ML-r²SCAN with HSE06 band edges gives the point defect V_{O} in InNaO8W2 [P2/c, monoclinic] (remark: further charges may be stable) a (0/−1) acceptor level above the valence band of 4.28 eV.